Values estimated by a neural network for possibly hypothetical materials:

hexagonal ZrNi₃(101̄0) on top of cubic barium sulfide (100)
functional: ML-r2SCAN+rVV10
remark: this method failed a lab check
work of separation: 1.44 J/m^2

Sr15AcNbO19 (Ibca), N on O's site
functional: ML-r2SCAN with HSE06 band edges
remark: further charges may be stable
acceptor ionization energy (0/-): 2.08 eV

tetragonal Ga₁₀Co₄Sc₅ (P4/mbm, #127), (201)-oriented surface
functional: ML-r²SCAN
workfunction: 4.05 eV

amorphous Zn20Te57Se23
functional: ML-r2SCAN+rVV10
remark: a learned potential made the glass
Young's modulus: 22.7 GPa

silicon(001) covered by Hf₅Si₃, with segregated Er
functional: ML-r²SCAN
interfacial energy per unit area (γ_int): 0.61 J/m^2

cubic SnCuNiGa (F4̄3m, #216), (100)-oriented surface
functional: ML-r²SCAN
surface formation energy: 0.71 J/m^2

non-crystalline Ge₃₅Sb₄Se₃₈Te₂₃
functional: ML-r²SCAN
remark: a learned potential made the glass
static dielectric constant ε0: 17.3

amorphous SiO₂/HfO₂ with a mixed-oxide dipole layer (75% Te, 25% Mg)
functional: ML-r²SCAN
remark: a learned potential made the glass; this method failed a lab check; the HfO2 is largely crystalline
Vt shift: -0.727 V